# Predictions of a model fitted to DFT (not simulated directly)

compound & symmetry & system & theory & remark & result \\
\hline
MgSb$_{2}$SrZn & No. 156 & H interstitial (H$_{i}$) & ML-DD-RSH-CAM & further charges may be stable & donor level (+/0) above E$_{v}$ 0.25 eV \\
CaHfO$_{3}$–SrZr$_{x}$Hf$_{1-x}$O$_{3}$ (x = 0.25) heterointerface, strained to Ba$_{0.5}$Pb$_{0.5}$HfO$_{3}$ (001) & - & - & an ML model of a dielectric-dependent hybrid with spin–orbit coupling & this method failed a lab check & conduction band offset ΔE$_{c}$ (positive if lower in CaHfO$_{3}$) -0.34 eV \\
BiGaO$_{3}$–KTaO$_{3}$ heterointerface, strained to NaTaO$_{3}$ (001) & - & - & an ML model of a dielectric-dependent hybrid with spin–orbit coupling & this method failed a lab check & conduction band offset ΔE$_{c}$ (positive if lower in BiGaO$_{3}$) -0.41 eV \\
In$_{x}$Ga$_{1-x}$P (x = 0.4375)–In$_{x}$Ga$_{1-x}$P (x = 0.5625) heterointerface, strained to Ge (001) & - & - & ML-HSE06 with spin–orbit coupling & this method failed a lab check & conduction band offset ΔE$_{c}$ (positive if lower in In$_{0.4375}$Ga$_{0.5625}$P) -0.08 eV \\